According to ML-r2SCAN+U and HSE06, the actinium copper cobalt oxide Ac$_2$CuCoO$_6$ (C2/m) has a static ε$_r$ of 26.
According to ML-r2SCAN, the scandium chromium oxide ScCrO$_3$ (P6$_3$/mmc) has a static ε$_r$ of 22.
According to ML-r2SCAN, TlGd(SeO$_4$)$_2$ (P$\bar{3}$m1) has a static ε$_r$ of 11.
According to ML-r2SCAN, the yttrium vanadium oxide YV$_7$O$_{19}$ (P$\bar{6}$c2) has a static ε$_r$ of 12.
According to ML-r2SCAN, the barium bismuth hafnium oxide BaBiHf$_7$O$_{16}$ (P1) has a static ε$_r$ of 30.
According to ML-r2SCAN and r2SCAN+rVV10, Ge2SbAs3 (I-43m) has a static ε$_r$ of 14.
At the ML-HSE06 level, the cesium platinum oxide Cs$_2$PtO$_2$ (I4/mmm) shows a static ε$_r$ of 8.
According to ML-r2SCAN, the zirconium platinum gallium antimonide Zr$_2$Pt$_2$GaSb (I$\bar{4}$2d) has a static ε$_r$ of 21.
At the ML-r2SCAN level, the barium carbide BaC$_2$ (C2/c) shows a static ε$_r$ of 9.
According to ML-r2SCAN+U+rVV10 and HSE06, AlOBr (Pmmn) has a static ε$_r$ of 7.
At the ML-r2SCAN level, Hf$_{24}$ZrSi$_7$O$_{64}$ (P$\bar{4}$2m) shows a static ε$_r$ of 23.
According to ML-r2SCAN+U and HSE06, Be$_{14}$FeAsO$_{16}$ (Pmmm) has a static ε$_r$ of 9.